README: all listed values are machine-learned estimates of what the stated method would give and should not be cited as calculations or measurements. Some random noise has been added.

In the case of the Cr adatom directly beside the Zn-on-Te substitution in MoTe$_{2}$ monolayer, the neutral-pair binding energy (positive when the pair is more stable than its separate neutral parts) from ML-HSE06 hybrid DFT is about 0.4 eV.
The short answer is that the ML-HSE06 hybrid DFT binding energy (neutral defects, positive means attraction) for a vacancy of O next to F on O's site in cubic Sc2O3 (Ia-3) is about -0.81 eV.
If you need the relaxed separation work (lower of the values for leaving the impurity on the film or on the substrate) for the Ag(001)/ZnO(10-10) interface after the addition of H at a dose of 1.1e15 cm^-2 (remark: this method failed a lab check: a work of adhesion's change between two substrates), ML-r2SCAN+rVV10 gives 0.97 J/m².
At the ML-HSE06 hybrid DFT level, the association energy for neutral pair from neutral constituents (energy released on pairing) for the W interstitial paired with an As substitutional on Ti in rutile (titanium dioxide) is 0.57 eV.
The ML-r2SCAN+rVV10 number for the relaxed film-substrate work of separation of the Au(111)/Sc$_{2}$O$_{3}$(110) junction incorporating 0.89 ML of F (remark: this method failed a lab check: a work of adhesion's change between two substrates) is about 1.68 J/m².
Result for an interstitial Mo atom at the interface that Si(111) forms with Fe$_{3}$Si (remark: an idealized interface), ML-r2SCAN meta-GGA level, interface segregation energy (referenced to the dopant inside the semiconductor, negative if the best interface site attracts it): -2.53 eV.
Evaluating the binding energy of the complex (> 0 is attractive) for neutral pair from neutral constituents for the Ag-Co pair (Ag_Ge–Co_i) in zinc blende SiGe (ordered alloy phase) with ML-HSE06 hybrid DFT gives 1.36 eV.
This section concerns the defect in germanium made by adding C at an interstitial site to a single N3V defect, whose trap binding energy (last interstitial only, all species neutral, positive if trapped) in ML-HSE06 hybrid DFT is 3.8 eV.
Q: What is the ML-r2SCAN meta-GGA minimum segregation energy (interface minus semiconductor interior, at the most favourable site) for substitutional C on the Si site at the plane of contact between amorphous Y$_{0.6}$B$_{0.4}$O$_{1.5}$ and Si(001) (remark: an idealized interface; a learned potential made the glass)? A: about -1.6 eV.
Method: ML-r2SCAN meta-GGA; property: dopant segregation energy; structure: amorphous La$_{0.9}$Ga$_{0.1}$O$_{1.5}$ on SiGe(001) with the O_i defect at the interface (remark: an idealized interface; a learned potential made the glass); value: -0.24 eV.
Note on the Cl interstitial held at a complex of one vacancy and three Bi on adjoining lattice sites in diamond-cubic germanium (Fd-3m): neutral-interstitial binding energy with ML-HSE06 hybrid DFT is 2.1 eV.
ML-HSE06 hybrid DFT puts the pair binding energy (neutral defects, isolated defects minus complex) for the (Ag_Al + Nb_Al) complex in theta-Al₂O₃ at 5.7 eV.
